Machine-learning estimates, not calculations

ML-r2SCAN meta-GGA predicts that P hopping between interstitial positions in gallium nitride (P6₃mc, #186) (wurtzite, +1 charge state) has a migration barrier of 1.2 eV.